Approximate values from a learned model for known or invented materials (not first-principles results):

C15 W2Zr(110) slab by ML-r2SCAN → surface energy σ 3.23 J/m²
SrSi4O9 [P-6c2] by ML-r2SCAN → optical dielectric constant 2.73
Al0.84Hf0.16O1.05N0.35 glass by ML-r2SCAN (remark: a learned potential made the glass) → static dielectric constant ε0 11.0
La0.61Si0.39O0.85N0.57 glass by ML-r2SCAN (remark: a learned potential made the glass) → predicted electronic band gap taking tail states into account 2.86 eV
K0.5Na0.5Nb0.75Sb0.25O3/AgNbxSb1−xO3 (x = 0.25) on SrSnO3(001) by an ML model of a dielectric-dependent hybrid + spin-orbit coupling (remark: this method failed a lab check) → CBO (AgNb0.25Sb0.75O3 − K0.5Na0.5Nb0.75Sb0.25O3) -0.59 eV
titanium(III) orthophosphate [Cm], 300 K by ML-r2SCAN+U → κL (isotopically pure) 10.9 W/(m·K)
Fe4ScBi5O15 [P1] by ML-HSE06 → predicted bandgap 3.37 eV
F-43m InSb(110) on R-3m RbTmO2(10-14) by ML-r2SCAN+rVV10 with HSE06 band edges (remark: 4f levels left out) → VBO (InSb − RbTmO2) 1.96 eV
Li4Mo3O7(O2)4·2H2O [P-1] by ML-r2SCAN → conduction-band effective mass 19.7 mₑ
RbCaHf2TiN5 [P2] by ML-r2SCAN → bulk modulus K 138 GPa
GaKSe2 [I4/mcm] by ML-r2SCAN+rVV10 → formation enthalpy -1.12 eV/atom
Zn(0001) on B-ended TiB2(0001) (aluminium diboride structure) by ML-r2SCAN+rVV10 (remark: this method failed a lab check) → work of separation 2.42 J/m²
Hf3Sc5As8 [R-3m], Hf_Sc–Sc_Hf double antisite, charge: 0 by ML-r2SCAN → formation energy of a close antisite pair 0.04 eV
ZnY2As2Se(20-23) slab [P63mc] by ML-r2SCAN → ionization potential (IP) 4.64 eV
Se64Ge27P9 glass by ML-r2SCAN with HSE06's shift (remark: a learned potential made the glass; this method failed a lab check) → predicted optical band gap (Tauc) 1.56 eV
Ge/AlxGa1−xSb (x = 0.4375) on Ge(110) by ML-HSE06 + spin-orbit coupling (remark: this method failed a lab check) → CBO (Al0.4375Ga0.5625Sb − Ge) -0.18 eV
Rb4SiAsS6(20-3) slab [P-1] by ML-r2SCAN → ionization potential (IP) 4.16 eV
PdRh2Zn3 [Cmmm] by ML-r2SCAN → plasma frequency 5.61 eV
Hg3Zr2TiO9 [F-43m] by ML-HSE06 → predicted bandgap 2.35 eV
Ni2Fe6Zn15Mn3Eu [Amm2] by ML-r2SCAN → plasma frequency 3.13 eV
ytterbium fluoride selenite [P21/c] by ML-r2SCAN → predicted bandgap 0.54 eV
CoMnP2 [Pmn21] by ML-r2SCAN → elastic shear modulus 117 GPa
AlFeMnO4 [Imma], 300 K by ML-r2SCAN+U → κL (isotopically pure) 15.6 W/(m·K)
PdK2O2 [Immm] by ML-r2SCAN+rVV10 → elastic shear modulus 27.1 GPa
C(0001) (P63/mmc)/AlInP2(100) (P-4m2) [zincblende (110)] interface by ML-r2SCAN+rVV10 with HSE06 band edges (remark: this method failed a lab check) → electron barrier height 0.94 eV
Mg2SnO4 [P42/ncm] by ML-r2SCAN → formation enthalpy -2.49 eV/atom
PdCoO2(0001) (R-3m)/Hf2N2S(0001) (P-3m1) junction by ML-r2SCAN+rVV10 (remark: this method failed a lab check) → work of separation 3.23 J/m²
Ni3Co42Fe2V28Ge5 [P21] by ML-r2SCAN → bulk modulus K 213 GPa
AlSr3F9 [Pnma], interstitial Al by ML-HSE06 (remark: further charges may be stable) → (0/-1) acceptor level above the valence band 7.80 eV
Pt3In in contact with GaSb(110) by ML-r2SCAN → γ_int -0.07 J/m²
Cu7Hf8LiGe8 [R3] by ML-HSE06 → predicted bandgap 0.00 eV
Pb3GaSc4Ba2 [P4mm] by ML-r2SCAN, quasi-harmonic to first order → mean linear thermal expansion coefficient at 300 K from r2SCAN 12.9 10⁻⁶/K